Within ML-r2SCAN meta-GGA, the (100) surface of BaMg5O6 (space group C2/m, No. 12) is found to have a valence band maximum below the vacuum level of 3.9 eV.

The (120) surface of Pb2SeS (space group Amm2, No. 38) was studied in ML-r²SCAN+rVV10, where its valence band maximum below the vacuum level equals 4.8 eV.

Within ML-r²SCAN+rVV10, the (110) surface of Ag2HgO2 (space group I4/mmm) is found to have a valence band maximum below the vacuum level of 5.4 eV.

The (110) surface of Ag2ScGaS4 (space group Imma, No. 74) was studied in ML-r2SCAN meta-GGA, where its valence band maximum below the vacuum level equals 5.6 eV.

Within ML-r2SCAN meta-GGA, the (100) surface of Ag2GeO5 (space group C2/c, No. 15) is found to have a valence band maximum below the vacuum level of 7.0 eV.

The (02-21) surface of SrTa2As2O9 (space group R-3m, No. 166) was studied in ML-r2SCAN meta-GGA, where its valence band maximum below the vacuum level equals 6.4 eV.

The (010) surface of NiW2O7 (space group P2/c, No. 13) was studied in ML-r²SCAN+U, where its valence band maximum below the vacuum level equals 7.9 eV.

Within ML-r2SCAN meta-GGA, the (21-1) surface of Tl3LaO6 (space group P2_1/m, No. 11) is found to have a valence band maximum below the vacuum level of 6.2 eV.